Predictions of a model fitted to DFT for known or invented materials (not calculations).

According to ML-r²SCAN, ZrMnRu$_2$ (Fm-3m) has a solar absorptance α$_s$ (opaque) of 41.9 %. According to ML-r2SCAN+rVV10, TbSb (Fm-3m) has a solar absorptance α$_s$ (opaque) of 59.6 %. At the ML-r²SCAN level, Ca$_3$CuAg$_2$ (I4mm) shows a solar absorptance α$_s$ (opaque) of 27.3 %. According to ML-r²SCAN, Pr2Ni (C2/m) has a solar absorptance α$_s$ (opaque) of 38.4 %. At the ML-r²SCAN level, Co$_2$NbGa (P4/mmm) shows a solar absorptance α$_s$ (opaque) of 46.9 %. According to ML-r²SCAN, Y$_2$ZrP (Cmcm) has a solar absorptance α$_s$ (opaque) of 50.4 %. According to ML-r²SCAN, NbMg4W3 (Pmmm) has a solar absorptance α$_s$ (opaque) of 42.0 %. At the ML-r2SCAN+rVV10 level, K$_3$Sr$_2$YbBi$_3$ (P-3) shows a solar absorptance α$_s$ (opaque) of 71.8 %. According to ML-r²SCAN, Y6Pt2C (R-3m) has a solar absorptance α$_s$ (opaque) of 52.1 %. According to ML-r²SCAN, Zn$_2$Al$_3$In (R-3m) has a solar absorptance α$_s$ (opaque) of 11.4 %. According to ML-r²SCAN, Ba$_2$Pt$_6$PSb (R-3m) has a solar absorptance α$_s$ (opaque) of 46.9 %. At the ML-r²SCAN level, Sc$_6$InAl$_5$ (Immm) shows a solar absorptance α$_s$ (opaque) of 42.7 %. According to ML-r²SCAN, Ca$_3$Hf$_9$In$_4$Ir$_6$ (P4/mmm) has a solar absorptance α$_s$ (opaque) of 48.5 %. According to ML-r²SCAN, Pd$_8$SbAl$_2$ (C2/m) has a solar absorptance α$_s$ (opaque) of 36.6 %. At the ML-r²SCAN level, Ca$_2$Si$_2$Sn$_2$IrPd$_3$ (P312) shows a solar absorptance α$_s$ (opaque) of 42.6 %. At the ML-r²SCAN level, MgCo$_2$Zn$_4$ (P4$_2$/mnm) shows a solar absorptance α$_s$ (opaque) of 38.9 %. According to ML-r2SCAN+rVV10, Na$_2$InBi (Fm-3m) has a solar absorptance α$_s$ (opaque) of 33.4 %. According to ML-r²SCAN, BaLa$_6$Mg (P1) has a solar absorptance α$_s$ (opaque) of 31.6 %. According to ML-r²SCAN, Sc$_9$Mn$_{15}$B$_8$C$_2$ (P-4) has a solar absorptance α$_s$ (opaque) of 46.4 %. At the ML-r²SCAN level, Mn$_4$ZnCu$_2$Ag$_8$Pd$_2$ (P-3) shows a solar absorptance α$_s$ (opaque) of 30.1 %. At the ML-r²SCAN level, Ta$_4$NiSi (I422) shows a solar absorptance α$_s$ (opaque) of 43.5 %. At the ML-r²SCAN level, Pd$_2$RhS$_4$ (C2/m) shows a solar absorptance α$_s$ (opaque) of 44.3 %. At the ML-r²SCAN level, BaSrAg4 (P6/mmm) shows a solar absorptance α$_s$ (opaque) of 39.8 %. At the ML-r²SCAN level, Y$_3$Pd$_4$In$_4$ (Immm) shows a solar absorptance α$_s$ (opaque) of 37.9 %.